Estimates, from a fitted model

compound | ML-estimated band gap [electron volts]
As₀.₆₂P₀.₃₈ | 0.26
NaCaSb (P4/nmm) | 1.34
Ag3SbSe3 | 1.61
Ba0.3Sr0.7PrCuS3 (Pnma) | 2.19
Pb0.96Sr0.04Se | 0.28
Zn₀.₉₁Hg₀.₀₉Te | 1.79
AgSmS₂ | 2.17
Zn₀.₉Cd₀.₁SiP₂ | 2.17